Estimated by a model fitted to DFT

{"compound": "β-Ga2O3", "system": "Cl replacing an O atom beside substitutional Cd on the Ga sublattice", "method": "ML-predicted HSE06", "binding energy (positive if they attract) (between neutral defects) [eV]": 3.97}
{"compound": "HfO2", "space_group": "Pca21", "system": "W at a site normally held by Hf and Lu on the Hf sublattice on neighbouring sites", "method": "estimated HSE06", "remark": "shallow levels aren't counted", "thermodynamic charge transition level (-5/-7) from the valence band [eV]": 5.9}
{"compound": "4H-SiC", "system": "P occupying one Si site and Cl substituting for Si side by side", "method": "estimated HSE06", "binding energy (attraction positive) for Cl_Si(-2) + P_Si(+1) + e⁻ → Cl_Si–P_Si(-2) [eV]": 1.35}
{"compound": "InGaZnO4", "space_group": "P2/m", "system": "Zr on In's site next to interstitial O, an ordered alloy", "method": "ML-predicted HSE06", "binding energy associated with Zr_In(+1) + O_i(-2) → Zr_In–O_i(-1) [eV]": 1.18}
{"compound": "α-Al2O3", "space_group": "R-3c", "system": "Be on Al's site next to Y on Al's site", "method": "ML-HSE06", "binding energy (positive if they attract) (Be_Al(+1) + Y_Al(0) → Be_Al–Y_Al(+1)) [eV]": 0.7}
{"compound": "wurtzite GaN", "system": "nearest-neighbour pair of Hf substituting for Ga and C substituting for N", "method": "surrogate HSE06", "remark": "shallow levels aren't counted", "transition level above valence band (+1/0) [eV]": 0.32}
{"compound": "bulk 2H-MoS2", "system": "single Sn atom replacing Mo paired with the B-on-Mo substitution at nearest-neighbour distance", "method": "estimated HSE06", "remark": "shallow levels aren't counted", "transition level above valence band (-1/-2) [eV]": 0.58}
{"compound": "ZrO2", "space_group": "P21/c", "system": "cobalt migration by the interstitial mechanism, monoclinic, charge 0", "method": "ML-predicted r2SCAN", "long-range migration barrier [eV]": 2.05}
{"compound": "Si", "system": "substitutional sulfur complexed with vanadium at an interstitial site", "method": "surrogate HSE", "remark": "shallow levels aren't counted", "(+1/+2) level relative to the valence band maximum [eV]": 0.04}